Machine-learning estimates, not calculations

{"compound": "orthorhombic Si2N2O", "system": "-2 state of Se on interstitial sites", "method": "ML-predicted r2SCAN", "migration barrier [eV]": 0.92}
{"compound": "TiO2", "space_group": "P42/mnm", "system": "-6 state of Be_Ti with a neighbouring V_Ti, rutile", "method": "surrogate r2SCAN", "migration barrier [eV]": 1.46}
{"compound": "ZnSe", "system": "Sb(i)(0), zinc-blende", "method": "ML-estimated r2SCAN", "migration barrier [eV]": 0.59}
{"compound": "monoclinic ZrO2", "space_group": "P21/c", "system": "B on Zr's site next to Si on Zr's site", "method": "ML-predicted HSE06", "neutral-state association energy [eV]": 0.91}